At the ML-r²SCAN+rVV10 level, Ba4 Bi1 Sb4 (space group #137) shows an imaginary part of the interband dielectric function at 1.5 eV of 5.9.
At the ML-r²SCAN level, Ag2 Cr3 Nb2 (space group #2) shows an imaginary part of the interband dielectric function at 1.5 eV of 33.
At the ML-r²SCAN level, Ca3 Ga4 Gd1 Ru12 Si6 (space group #65) shows an imaginary part of the interband dielectric function at 1.5 eV of 18.
At the ML-r²SCAN level, Li1 Sn2 W1 (space group #225) shows an imaginary part of the interband dielectric function at 1.5 eV of 20.
At the ML-r²SCAN level, Y2Ni3ZnIn4 (space group P-4m2) shows an imaginary part of the interband dielectric function at 1.5 eV of 15.
At the ML-r²SCAN level, Ga2FeIr4Sn (space group P4/mmm) shows an imaginary part of the interband dielectric function at 1.5 eV of 21.
According to ML-r²SCAN, S8 Sb2 Sc3 Y9 (space group #156) has an imaginary part of the interband dielectric function at 1.5 eV of 13.
At the ML-r²SCAN level, Al2 Fe1 Mo1 (space group #123) shows an imaginary part of the interband dielectric function at 1.5 eV of 29.
At the ML-r²SCAN level, Hf1 P2 Zn1 (space group #166) shows an imaginary part of the interband dielectric function at 1.5 eV of 17.
At the ML-r²SCAN level, Ba1 Bi1 N2 Sr1 (space group #47) shows an imaginary part of the interband dielectric function at 1.5 eV of 2.2.
According to ML-r²SCAN, Ga6 In1 Sn1 (space group #38) has an imaginary part of the interband dielectric function at 1.5 eV of 43.
At the ML-r²SCAN level, C1 Si1 Zr1 (space group #62) shows an imaginary part of the interband dielectric function at 1.5 eV of 18.